A machine-learned model estimated all of the following values to approximate the stated functional; they are not calculations or measurements. Some random noise has been added.

The entry for the PdGa/Si (111) heterointerface hosting a single Sb atom replacing Si (remark: an idealized interface) records the ML-predicted r²SCAN bulk-to-interface transfer energy (dopant energy at the best interface site minus that in the semiconductor) as about -1.0 eV.
Modelling Sn on a host lattice site at the interface of Ge (001) with an overlayer of HfRh (relaxed from COD 1522742) (remark: an idealized interface) with ML-predicted r²SCAN, one finds that the segregation energy per dopant atom is about -0.57 eV.
Density functional theory with ML-predicted r²SCAN puts the segregation energy (final minus initial energy as the dopant leaves the semiconductor interior for the best interface site) for the H interstitial placed at the YIr-on-Si (001) interface (remark: an idealized interface) at about -2.3 eV.
Applied to Yb on Si (110) with S on the Si sublattice at the interface (remark: an idealized interface), ML-predicted r²SCAN gives the interfacial segregation energy as -3.0 eV.
Based on ML-predicted r²SCAN, the segregation energy (negative when the best interface site is more stable than a site inside the semiconductor) for Bi on the Ge sublattice at an interface site in the Mo3Ge/Ge (001) stack (remark: an idealized interface) is estimated at -1.54 eV.
For reference, the ML-predicted r²SCAN interface segregation energy for ScPt3 on Si (111) with interstitial Na at the interface (remark: an idealized interface) is -2.0 eV.
